# Learned estimates of DFT results for known or invented materials (not calculations)

Hg2SnSiGe4 [I-4], at 300 K by ML-DFT (r2SCAN) → isotopically pure κ_ph 1.5 W m-1 K-1
Ra2CuYbO4 [P4/mmm] by ML-hybrid DFT (HSE06) → predicted electronic band gap 3.2 eV